# Properties predicted by machine learning for real and hypothetical materials

At the ML-r²SCAN level, the (1 0 0) surface of ScHfZn₆ [Amm2] shows a WF of 4.13 eV. According to ML-r²SCAN, the (1 0 1̄) surface of Ca₂FeN₂ [C2/m] (from the bulk band edges) has an E_vac − E_VBM of 2.83 eV. At the ML-r2SCAN+rVV10 with HSE06 band edges level, a tetragonal MoSi₂(001) contact on rhombohedral B₆O(011̄2) (remark: this method failed a lab check) shows an electron Schottky barrier of 1.14 eV. At the ML-r2SCAN+rVV10 with HSE06 band edges level, a native sodium interstitial (Naᵢ) in NaInAl₂Te₄ [I422] (growth conditions most conducive to defect formation) (remark: further charges may be stable) shows a formation energy with the Fermi level at midgap of 0.83 eV. At the ML-r2SCAN with HSE06 band edges level, interstitial O in Ba2SrMoO6 [C2/m] (remark: further charges may be stable) shows a charge-state transition level (+/0) referenced to the VBM of 1.40 eV. According to ML-r²SCAN, Ag3Ba2TaO6 [R3m] has an elastic shear modulus of 18.1 GPa. According to ML-r2SCAN+rVV10 with HSE06 band edges, a PtTe₂ contact to ML WSSe (S side down) (remark: this method failed a lab check) has an electron Schottky barrier of 0.44 eV. According to ML-r²SCAN, Li₂Ba₂Si₅O₁₃ [P2₁] has a direction-averaged phonon thermal conductivity of the isotopically pure crystal at room temperature from the Boltzmann transport equation with r2SCAN of 1.59 W m-1 K-1.